# Estimates from a network trained on simulations for possibly hypothetical materials

Calculations on F-43m GaP(110) on P21/c LaTaO4(100) with ML-r2SCAN+rVV10 with HSE06 band edges yield a valence band offset E_v(GaP) − E_v(LaTaO4) of 3.34 eV.
With ML-r2SCAN with HSE06 band edges, we obtain for Cl on O's site in IrGe3O8 (Immm) (remark: further charges may be stable) a (0/+1) charge transition level above the VBM of 1.80 eV.
With ML-HSE06, we obtain for Co8V3Zn (R-3m) an estimated band gap E_g of 0.00 eV.
With ML-r2SCAN+rVV10, we obtain for MoSi2N4 monolayer supported on Td-WTe2 an unrelaxed W_sep of 0.26 J/m².
Calculations on SnTiYLa14 (P4/mmm) with ML-r2SCAN, quasi-harmonic to first order yield a direction-averaged linear expansion coefficient α_L(300 K) computed with the r2SCAN functional of 12.4 10⁻⁶/K.
Calculations on the (110) surface of CuGaS2 (Pna21) (from the bulk band edges) with ML-r2SCAN yield an ionization potential (IP) of 5.33 eV.
With ML-r2SCAN+rVV10, we obtain for the Sr2ZnN2 (001) [I4/mmm]/LiH (100) [Fm-3m] interface (remark: this method failed a lab check) an ideal work of separation (W_sep) of 0.64 J/m².
Calculations on Si39BC39Sb (P1) with ML-HSE06 yield an estimated band gap E_g of 2.09 eV.
With ML-r2SCAN+U and HSE06, we obtain for Hg2ScMoO6 (P21/c) a static ε_r of 59.3.
With ML-r2SCAN, we obtain for the (1-21) surface of V2Mo13 (P-1) an E_surf of 3.11 J/m².
With ML-r2SCAN, we obtain for amorphous 39.5Al2O3–21.8P2O5–38.7BaO (mol%) (remark: a learned potential made the glass) an ε(0) of 8.2.
Calculations on the ordered NiGe0.5Si0.5(110) surface (Pmn2_1) with ML-r2SCAN yield a work function Φ of 4.79 eV.